Surrogate-model predictions

estimated r2SCAN+rVV10 predicts that Fddd SrN6(011) on F-43m TiPtGe(110) has a work of separation W_sep of 1.23 J/m^2.
estimated r2SCAN+rVV10 predicts that a nickel phosphorus trisulfide (001)/La₂GeI₂(0001) stack has a work of separation W_sep of 0.22 J/m^2.
estimated r2SCAN+rVV10 predicts that Pnma PbBi2S4(001) on R-3m Ba2NF(10-14) has a work of separation W_sep of 1.03 J/m^2.
estimated r2SCAN+rVV10 gives a platinum(100)/silver gallium selenide (110) stack (remark: this method failed a lab check: work of separation) a work of separation W_sep of 2.38 J/m^2.
estimated r2SCAN+rVV10 predicts that Im-3m W(110) on I4/mcm AgAuF4(101) (remark: this method failed a lab check: work of separation) has a work of separation W_sep of 3 J/m^2.
estimated r2SCAN+rVV10 predicts that a film of titanium nitride (001) on strontium molybdate (112) (scheelite type) (remark: this method failed a lab check: a work of adhesion's change between two substrates) has a work of separation W_sep of 0.75 J/m^2.
estimated r2SCAN+rVV10 predicts that a Nb₃Al₂C(100)/PdGa(100) stack has a work of separation W_sep of 3.32 J/m^2.
estimated r2SCAN+rVV10 gives a Si₃Ge(110) [diamond structure (100)]/lithium hydroxide (001) stack a work of separation W_sep of 0.2 J/m^2.
estimated r2SCAN+rVV10 predicts that a barium bismuthate (001)/aluminum nitride (0001)A stack has a work of separation W_sep of 2.45 J/m^2.
estimated r2SCAN+rVV10 predicts that Pnma Ni3B(010) on Cmc21 Al4CO4(110) (remark: this method failed a lab check: work of separation) has a work of separation W_sep of 1.47 J/m^2.
estimated r2SCAN+rVV10 predicts that a TbMg(110)/tantalum nitride (101̄1) [P6̄2m] stack has a work of separation W_sep of 2.72 J/m^2.
estimated r2SCAN+rVV10 predicts that Pm-3m LaSn3(100) on Pnma SrY2O4(001) (remark: this method failed a lab check: work of separation) has a work of separation W_sep of 1.18 J/m^2.
estimated r2SCAN+rVV10 gives Ir(001) on Mo2C(101) (ζ-Fe2N structure) (remark: this method has passed no lab check, and failed one on pairs that react) a work of separation W_sep of 5.05 J/m^2.
estimated r2SCAN+rVV10 predicts that a zirconium ditelluride (0001)/rhombohedral germanium telluride (112̄0) stack (remark: this method failed a lab check: work of separation) has a work of separation W_sep of 0.32 J/m^2.
estimated r2SCAN+rVV10 predicts that a Ba₄As₂O(110)/Cu₂CdSnTe₄(101) stack has a work of separation W_sep of 1.1 J/m^2.
estimated r2SCAN+rVV10 gives a Pd₃S(111)/PdCoO₂(011̄2) stack a work of separation W_sep of 1.89 J/m^2.
estimated r2SCAN+rVV10 gives Pnma Cr3C2(100) on Im-3m Fe(100) a work of separation W_sep of 5.05 J/m^2.
estimated r2SCAN+rVV10 predicts that a Co₂MnSi(211)/K₂MgH₄(001) stack (remark: this method failed a lab check: work of separation) has a work of separation W_sep of 0.93 J/m^2.
estimated r2SCAN+rVV10 predicts that an YbHg(111)/tungsten disilicide (110) stack has a work of separation W_sep of 2.35 J/m^2.
estimated r2SCAN+rVV10 predicts that a palladium monosilicide (101)/scandium antimonide (100) stack has a work of separation W_sep of 1.63 J/m^2.
estimated r2SCAN+rVV10 gives a zirconium monogermanide (110)/tantalum diboride (0001) stack a work of separation W_sep of 3.59 J/m^2.
estimated r2SCAN+rVV10 predicts that a SrSn(001)/hafnium nitride (100) stack has a work of separation W_sep of 1.13 J/m^2.
estimated r2SCAN+rVV10 gives I-42d CuAlSe2(101) on P4mm BaTiO3(110) a work of separation W_sep of 1.25 J/m^2.
estimated r2SCAN+rVV10 gives an iron(110)/copper indium diselenide (110) stack (remark: this method failed a lab check: work of separation) a work of separation W_sep of 1.86 J/m^2.
estimated r2SCAN+rVV10 predicts that a Hf₅Al₃N(101̄1)/Ti₆Ge₅(011) stack has a work of separation W_sep of 3.82 J/m^2.
estimated r2SCAN+rVV10 gives a copper monotelluride (001)/ZrNi₃(101̄0) stack a work of separation W_sep of 1.59 J/m^2.
estimated r2SCAN+rVV10 gives Pnma FeB(110) on C2/m Nb6C5(11-1) a work of separation W_sep of 3.62 J/m^2.
estimated r2SCAN+rVV10 gives a titanium dioxide (101) [I4₁/amd]/zinc metatitanate (101̄4) stack a work of separation W_sep of 0.91 J/m^2.
estimated r2SCAN+rVV10 gives a gallium fluoride (101̄4)/thorium disulfide (011) stack a work of separation W_sep of 1.64 J/m^2.
estimated r2SCAN+rVV10 gives a V₃B₂(100)/zinc germanium arsenide (110) stack (remark: this method failed a lab check: work of separation) a work of separation W_sep of 2.67 J/m^2.
estimated r2SCAN+rVV10 gives a Cu₂ZnGeTe₄(001)/SrTiN₂(001) stack a work of separation W_sep of 1.11 J/m^2.
estimated r2SCAN+rVV10 gives a hafnium tritelluride (001)/Hf₃AlN(021) stack a work of separation W_sep of 1.8 J/m^2.